{"formula": "Pm-3m HoRh(111) on top of Fm-3m TiC(100)", "xc": "ML-r²SCAN+rVV10", "remark": "this method failed a lab check", "work of separation W_sep [J/m^2]": 3.0}
{"formula": "Fd-3m LaRh2(111) on top of Imma Zn2SnO4(001) [spinel (100)]", "xc": "ML-r²SCAN+rVV10", "remark": "this method failed a lab check", "work of separation W_sep [J/m^2]": 3.0}
{"formula": "Pnma PtSi(101) on top of Pm-3m BaSnO3(100)", "xc": "ML-r²SCAN+rVV10", "remark": "this method failed a lab check", "work of separation W_sep [J/m^2]": 2.1}
{"formula": "F-43m AlP(100) on Pbcn Rh2O3(100)", "xc": "ML-r²SCAN+rVV10", "remark": "this method failed a lab check", "work of separation W_sep [J/m^2]": 3.1}
{"formula": "Fm-3m Co(110) on top of Pm-3m LaPd3(100)", "xc": "ML-r²SCAN+rVV10", "remark": "this method failed a lab check", "work of separation W_sep [J/m^2]": 3.7}
{"formula": "P6_3/mmc BN(0001) on top of Pm-3m CuAu3(100)", "xc": "ML-r²SCAN+rVV10", "remark": "this method failed a lab check", "work of separation W_sep [J/m^2]": 0.5}
{"formula": "P6_3/m Si3N4(0001) on top of P2/c MgWO4(010)", "xc": "ML-r²SCAN+rVV10", "remark": "this method failed a lab check", "work of separation W_sep [J/m^2]": 2.1}
{"formula": "I4/mmm TaNi2(110) on I4/mmm Hf3Te2(001)", "xc": "ML-r²SCAN+rVV10", "remark": "this method failed a lab check", "work of separation W_sep [J/m^2]": 1.2}
{"formula": "P3_121 Te(10-10) on top of F-43m InAs(110)", "xc": "ML-r²SCAN+rVV10", "remark": "this method failed a lab check", "work of separation W_sep [J/m^2]": 0.4}
{"formula": "F-43m ScPtSb(110) on Pm-3m Ni3Si(110)", "xc": "ML-r²SCAN+rVV10", "remark": "this method failed a lab check", "work of separation W_sep [J/m^2]": 3.3}
{"formula": "Fd-3m TiW(111) [bcc (111)] on top of F-43m SiC(110)", "xc": "ML-r²SCAN+rVV10", "remark": "this method failed a lab check", "work of separation W_sep [J/m^2]": 4.4}
{"formula": "P-6m2 GaSe(0001) on P63/mmc MoSe2(0001), fit 2", "xc": "ML-r²SCAN+rVV10", "remark": "this method failed a lab check", "work of separation W_sep [J/m^2]": 0.3}
{"formula": "P6/mmm HfB2(10-11) on F-43m CdSe(110), fit 2", "xc": "ML-r²SCAN+rVV10", "remark": "this method failed a lab check", "work of separation W_sep [J/m^2]": 1.3}
{"formula": "P4/mmm TaRu(101) on P-3m1 CaMg2As2(0001)", "xc": "ML-r²SCAN+rVV10", "remark": "this method failed a lab check", "work of separation W_sep [J/m^2]": 1.9}
{"formula": "Fm-3m CoSi2(111) on Pbca ZnSb(010)", "xc": "ML-r²SCAN+rVV10", "remark": "this method failed a lab check", "work of separation W_sep [J/m^2]": 1.3}
{"formula": "R-3m YOF(0001) on top of I-42d AgInS2(110)", "xc": "ML-r²SCAN+rVV10", "remark": "this method failed a lab check", "work of separation W_sep [J/m^2]": 0.4}
{"formula": "I-42m Cu2HgGeS4(001) on P4mm BaTiO3(110)", "xc": "ML-r²SCAN+rVV10", "remark": "this method failed a lab check", "work of separation W_sep [J/m^2]": 0.6}
{"formula": "F-43m CdTe(110) on top of R-3m KNdS2(10-14)", "xc": "ML-r²SCAN+rVV10", "remark": "this method failed a lab check", "work of separation W_sep [J/m^2]": 0.4}
{"formula": "Fm-3m Al(111) on top of Fd-3m C(110)", "xc": "ML-r²SCAN+rVV10", "remark": "this method failed a lab check", "work of separation W_sep [J/m^2]": 4.0}
{"formula": "P-31m SrSb2O6(10-12) on top of F-43m BAs(110)", "xc": "ML-r²SCAN+rVV10", "remark": "this method failed a lab check", "work of separation W_sep [J/m^2]": 1.6}
{"formula": "Fm-3m NaBr(110) on top of R-3c GaF3(10-14)", "xc": "ML-r²SCAN+rVV10", "remark": "this method failed a lab check", "work of separation W_sep [J/m^2]": 0.8}
{"formula": "Fddd TiSi2(111) on Pm-3m PaIr3(110)", "xc": "ML-r²SCAN+rVV10", "remark": "this method failed a lab check", "work of separation W_sep [J/m^2]": 5.0}
{"formula": "Pm-3m ThRh3(110) on I-42d CuBS2(101)", "xc": "ML-r²SCAN+rVV10", "remark": "this method failed a lab check", "work of separation W_sep [J/m^2]": 2.6}
{"formula": "Pm-3m NdB6(111) on top of P-6m2 InSe(0001)", "xc": "ML-r²SCAN+rVV10", "remark": "this method failed a lab check", "work of separation W_sep [J/m^2]": 0.3}